Learned estimates of DFT results for real and hypothetical materials (not simulated directly).

AlSiCO (P3m1); ML-r2SCAN meta-GGA; maximum longitudinal piezoelectric strain constant: 3.0 pC/N
Mg4TeSe3 (P-43m); ML-r2SCAN+rVV10 and r2SCAN; maximum longitudinal piezoelectric strain constant: 5.6 pC/N
AsO$_{2}$F (Cc); ML-r2SCAN meta-GGA; maximum longitudinal piezoelectric strain constant: 5.7 pC/N
Mg$_{4}$B$_{6}$O$_{12}$S (P31m); ML-r2SCAN meta-GGA; maximum longitudinal piezoelectric strain constant: 3.0 pC/N
Al12ZnTe10S3 (P63mc); ML-r2SCAN meta-GGA; maximum longitudinal piezoelectric strain constant: 1.6 pC/N
Cu$_{2}$InAlTe$_{4}$ (copper indium aluminum telluride) (I$\bar{4}$2m); ML-r2SCAN meta-GGA; maximum longitudinal piezoelectric strain constant: 0.9 pC/N
Ag$_{2}$Cd$_{2}$TeSe$_{2}$S (C222$_{1}$); ML-r2SCAN meta-GGA; maximum longitudinal piezoelectric strain constant: 6.7 pC/N
Ag$_{2}$SrBaS$_{2}$F$_{2}$ (P4mm); ML-r2SCAN meta-GGA; maximum longitudinal piezoelectric strain constant: 3.8 pC/N
CuCd2BS4 (I-4); ML-r2SCAN+rVV10 and r2SCAN; maximum longitudinal piezoelectric strain constant: 4.0 pC/N
SnTe$_{2}$Se$_{3}$S$_{3}$ (R3); ML-r2SCAN+rVV10 and r2SCAN; maximum longitudinal piezoelectric strain constant: 33.9 pC/N
YbSiAs$_{2}$ (I$\bar{4}$2d); ML-r2SCAN meta-GGA; maximum longitudinal piezoelectric strain constant: 7.5 pC/N
LiGaAl$_{4}$Se$_{8}$ (lithium gallium aluminum selenide) (P$\bar{4}$2m); ML-r2SCAN meta-GGA; maximum longitudinal piezoelectric strain constant: 2.5 pC/N
Si$_{24}$PoSe$_{47}$ (P1); ML-r2SCAN+rVV10 and r2SCAN; maximum longitudinal piezoelectric strain constant: 3.7 pC/N
NaLi$_{3}$Hg$_{2}$O$_{4}$ (sodium lithium mercury oxide) (Pm); ML-r2SCAN meta-GGA; maximum longitudinal piezoelectric strain constant: 4.1 pC/N
In$_{2}$MgYK$_{3}$Cs$_{4}$As$_{6}$ (C2); ML-r2SCAN meta-GGA; maximum longitudinal piezoelectric strain constant: 6.2 pC/N
SrLaGa3O7 (Cmm2); ML-r2SCAN meta-GGA; maximum longitudinal piezoelectric strain constant: 5.1 pC/N
Zn$_{4}$Se$_{3}$S (P$\bar{4}$3m); ML-r2SCAN meta-GGA; maximum longitudinal piezoelectric strain constant: 0.3 pC/N
CaLaGaO$_{4}$ (calcium lanthanum gallium oxide) (I4mm); ML-r2SCAN meta-GGA; maximum longitudinal piezoelectric strain constant: 13.9 pC/N
MgCdS$_{2}$ (magnesium cadmium sulfide) (Pmc2$_{1}$); ML-r2SCAN meta-GGA; maximum longitudinal piezoelectric strain constant: 8.9 pC/N
MgCa$_{2}$O$_{3}$ (magnesium calcium oxide) (Cmc2$_{1}$); ML-r2SCAN meta-GGA; maximum longitudinal piezoelectric strain constant: 25.7 pC/N
Ag2GeF6 (P-4m2); ML-r2SCAN meta-GGA; maximum longitudinal piezoelectric strain constant: 12.9 pC/N
TaNd$_{2}$O$_{8}$ (tantalum neodymium oxide) (Cm); ML-r2SCAN+U and HSE06; maximum longitudinal piezoelectric strain constant: 8.8 pC/N
LaBS$_{3}$ (Pna2$_{1}$); ML-r2SCAN meta-GGA; maximum longitudinal piezoelectric strain constant: 6.0 pC/N
CaCu$_{2}$O$_{3}$ (calcium copper oxide) (P2$_{1}$); ML-r2SCAN+rVV10 and r2SCAN; maximum longitudinal piezoelectric strain constant: 4.3 pC/N